crystal & symmetry & method & result \\
\hline
Hf$_{7}$Al$_{8}$V$_{6}$N$_{7}$ & Cmme & ML-r2SCAN, quasi-harmonic to first order & average linear CTE at 300 K (r2SCAN) 7.4 ppm/K \\
Pd$_{7}$SnAs$_{2}$ & Pnnm & ML-r2SCAN, quasi-harmonic to first order & average linear CTE at 300 K (r2SCAN) 13.5 ppm/K \\
SrIn$_{2}$Bi$_{2}$ & C2/m & ML-r²SCAN & mean linear CTE at 300 K 18.6 ppm/K \\
CuTe$_{5}$ & P$\bar{3}$m1 & ML-r2SCAN+rVV10 & mean linear CTE at 300 K 18.9 ppm/K \\
CsMnSe$_{2}$ & I$\bar{4}$2d & ML-r2SCAN+rVV10, quasi-harmonic to first order & average linear CTE at 300 K (r2SCAN) 17.6 ppm/K \\
Sr$_{2}$TiO$_{4}$ & I4/mmm & ML-r2SCAN, quasi-harmonic to first order & average linear CTE at 300 K (r2SCAN) 11.4 ppm/K \\
Rh$_{4}$InAs$_{3}$ & Imm2 & ML-r2SCAN, quasi-harmonic to first order & average linear CTE at 300 K (r2SCAN) 9.7 ppm/K \\
cubic SrLaNiTaO6 & F-43m, No. 216 & ML-r2SCAN, quasi-harmonic to first order & average linear CTE at 300 K (r2SCAN) 9.9 ppm/K \\
AlTiSbO$_{6}$ & P4$_{2}$nm & ML-r2SCAN+U & mean linear CTE at 300 K 5.1 ppm/K \\
orthorhombic titanium zinc boride Ti2ZnB & Pccm, no. 49 & ML-r²SCAN & mean linear CTE at 300 K 8.9 ppm/K \\
Ca$_{15}$TaAsRuO$_{20}$ & Im$\bar{3}$m & ML-r²SCAN & mean linear CTE at 300 K 11.6 ppm/K \\
BaRh$_{6}$B$_{4}$ & P6/mmm & ML-r2SCAN, quasi-harmonic to first order & average linear CTE at 300 K (r2SCAN) 8.1 ppm/K \\
ZnIn$_{4}$Sb$_{4}$S & R3m & ML-r2SCAN+rVV10, quasi-harmonic to first order & average linear CTE at 300 K (r2SCAN) 6.4 ppm/K \\
Lu$_{3}$Hf$_{4}$Sc$_{4}$Te$_{14}$ & C2/m & ML-r2SCAN, quasi-harmonic to first order & average linear CTE at 300 K (r2SCAN) 12.0 ppm/K \\
NaLiY2Si2O8 & P-3m1 & ML-r2SCAN, quasi-harmonic to first order & average linear CTE at 300 K (r2SCAN) 9.9 ppm/K \\
Hf$_{8}$Zr$_{12}$O$_{37}$S & P1 & ML-r²SCAN & mean linear CTE at 300 K 7.3 ppm/K \\
rhombohedral manganese copper boride Mn2CuB2 & R3m, no. 160 & ML-r²SCAN & mean linear CTE at 300 K 11.3 ppm/K \\
Ba$_{4}$Hf$_{3}$NbPt$_{2}$Se$_{9}$ & R$\bar{3}$m & ML-r2SCAN+rVV10, quasi-harmonic to first order & average linear CTE at 300 K (r2SCAN) 12.2 ppm/K \\
Li3Hf3P5Pd3 & I-43d & ML-r2SCAN, quasi-harmonic to first order & average linear CTE at 300 K (r2SCAN) 13.7 ppm/K \\
ThU$_{4}$O$_{10}$ & C2 & ML-r2SCAN+U & mean linear CTE at 300 K 8.4 ppm/K \\
MgGeN$_{2}$ & Pna2$_{1}$ & ML-r2SCAN, quasi-harmonic to first order & average linear CTE at 300 K (r2SCAN) 4.2 ppm/K \\
MgNiSn & Pnma & ML-r²SCAN & mean linear CTE at 300 K 15.5 ppm/K \\
ScAl$_{3}$Sb$_{4}$ & P$\bar{4}$3m & ML-r2SCAN+rVV10 & mean linear CTE at 300 K 3.9 ppm/K \\
LaNbO4 & C2/c & ML-r2SCAN, quasi-harmonic to first order & average linear CTE at 300 K (r2SCAN) 11.8 ppm/K \\